Calculated results with some random noise added

[approximate HSE06] silicon, first-neighbour pair formed by Al on the Si sublattice and interstitial Cr: thermodynamic charge transition level (+1/0) from the valence band = 0.56 eV
[approximate HSE06] h-BN (P63/mmc), nearest-neighbour pair of the H_i defect and C on the B sublattice: charge-neutral pair binding energy = 3.67 eV
[approximate r2SCAN] rock-salt MgO, N_O–V_O complex, q = +1: kinetic barrier to long-range diffusion (in all three dimensions) = 2.52 eV
[approximate HSE06] HfO2 (Pca21), H interstitial beside a Hf vacancy (remark: v_Hf(-4) may not be converged; v_Hf can rearrange into a lower defect): charge-conserving binding energy for v_Hf(-4) + H_i(+1) → v_Hf–H_i(-3) = 2.11 eV
[approximate HSE06] α-Al2O3 (R-3c), 1NN complex of a single Y atom replacing Al with interstitial O: binding energy of the +1 complex = 0.81 eV
[approximate HSE06] 2H-MoS2 (P63/mmc), Nb on Mo's site next to a vacancy of S: thermodynamic charge transition level (-1/-2) from the valence band = 1.53 eV
[approximate HSE06] zinc-blende GaP, Si_Ga substitutional defect adjacent to a vacant P site (remark: Si_Ga–v_P can rearrange into a lower defect; v_P can rearrange into a lower defect): Fermi-level-dependent binding energy at mid-gap = 0.37 eV
[approximate HSE06] 4H-SiC, O on C's site next to S on C's site: binding energy of the complex formed via O_C(0) + S_C(0) → O_C–S_C(0) = 1 eV